Approximate values from a learned model for known or invented materials (not first-principles results):

[ML-HSE06+SOC] AlAs0.1875Sb0.8125/InAs0.25P0.75 interface on InP(001) (remark: this method failed a lab check): ΔE_v (AlAs0.1875Sb0.8125 relative to InAs0.25P0.75) = 0.6 eV
[ML-r²SCAN+rVV10] C16H14O2S (P-1, #2): incompressibility = 12 GPa